These calculated values have been blurred a little, so none is exact.

For cubic MnO(100)/tetragonal InGaAs2(100) [zincblende (110)], the E_v(MnO) - E_v(InGaAs2) at the approximate r2SCAN+rVV10 with HSE06 band edges level of theory is about -0.35 eV.
Approximate HSE06 | La on Al's site next to interstitial H in alpha-Al2O3 (R-3c) | (+1/-1) transition level above the valence band | 5.6 eV
The short answer is that the approximate r2SCAN+rVV10 with HSE06 band edges E_c(ThOTe) - E_c(AgCoO2) for tetragonal ThOTe(001)/hexagonal AgCoO2(10-10) is about -1.29 eV.
Applied to Ni(i) diffusion in β-Ga2O3 (singly positive, unpaired electrons: 1), approximate r²SCAN gives the ΔE_m ([0 1 0] direction) as 0.16 eV.
[approximate r2SCAN+rVV10 with HSE06 band edges] The E_v(In2Se3-down) - E_v(PbI2) for the PbI2/In2Se3-down vdW heterojunction (remark: this method failed a lab check: barrier for holes) is about 1.19 eV.
In approximate r2SCAN (Ansatz, relaxing), the segregation energy normalized by the number of defects associated with the W Σ17(530) GB with interstitial S at site 1 and substitutional Cl at the small-volume site is about -3.26 eV.
The (+3/0) transition level below the conduction band that approximate HSE06 assigns to a complex of a magnesium atom occupying an indium lattice site and a carbon atom occupying an oxygen lattice site in bixbyite In2O3 (remark: C_O–Mg_In(+3) has rearranged away from the named sites; at or just beyond a band edge in HSE06) is -0.18 eV.
Our approximate r²SCAN estimate of the three-dimensional migration energy for He(i) diffusion in GaAs (net charge 0) is 0.97 eV.
If you need the ideal work of separation for a film of orthorhombic Co2Si(001) on α-AlAsO4(01-12) (remark: this method failed a lab check: work of separation), approximate r2SCAN+rVV10 gives 1.80 J m-2.
In this work, the upper limit of the migration energy for three-dimensional diffusion for Hf migration by the interstitial mechanism in InGaAs2 (P-4m2, ordered zinc-blende, charge +2) at the approximate r²SCAN level is 0.97 eV.
The binding energy E_b for (Ga(Al)-V(N))^{+2} from Ga(Al)^{0} + V(N)^{+2} (positive = bound) for Ga on Al's site next to a vacancy of N in wurtzite AlN (P63mc), according to approximate HSE06, is 0.25 eV.
If you need the upper limit of the migration energy for three-dimensional diffusion for Br(i) diffusion in GaN (singly positive) (remark: In r2SCAN a form with the displaced host atom further from the guest, or the host further rearranged, lies up to 0.2 eV below the lowest compact form), approximate r²SCAN gives 1.0 eV.
The approximate r²SCAN lowest site segregation energy ΔE_seg for Cr solute in Ni at 650 K is about 0.0 eV.
Our approximate HSE06 estimate of the (+1/0) donor level above the valence band for a complex of an aluminum atom occupying a scandium lattice site and an aluminum atom occupying a scandium lattice site in cubic Sc2O3 (Ia-3) is 1.4 eV.
Note that the approximate r2SCAN+rVV10 with HSE06 band edges E_c(WSTe) - E_c(MoSe2) for the WSTe/MoSe2 vdW heterojunction is about 0.91 eV.
Property: binding energy E_b for (P(In)-Si(In))^{+3} from P(In)^{+2} + Si(In)^{+1} (positive = bound); system: a complex of a silicon atom occupying an indium lattice site and a phosphorus antisite on the indium site in InP; approximate r²SCAN value: -0.87 eV.
The short answer is that the approximate HSE06+SOC E_v(Al0.125Ga0.875As0.125Sb0.875) - E_v(Al0.625Ga0.375As0.6875Sb0.3125) for the Al0.125Ga0.875As0.125Sb0.875/Al0.625Ga0.375As0.6875Sb0.3125 interface on a (110) InP substrate is 0.63 eV.
